Surrogate-model predictions

Calculations on the complex formed by vanadium in an interstitial position and O-site N in monoclinic HfO2 in P2_1/c, monoclinic with surrogate HSE06 (remark: shallow levels aren't counted) yield a charge-state transition level (2+/1+) referenced to the VBM of 3.03 eV.